Surrogate-model predictions

* alpha-GaN, O-on-N substitution as a nearest neighbour of the P-on-Ga substitution: estimated HSE06 binding energy (attraction positive) for O_N(+1) + P_Ga(0) → O_N–P_Ga(+1) 0.97 eV
* monoclinic HfO2, nearest-neighbor pair of Nb substituting for Hf and F substituting for O: ML-HSE06 association energy for F_O(+1) + Nb_Hf(0) → F_O–Nb_Hf(+1) 0.04 eV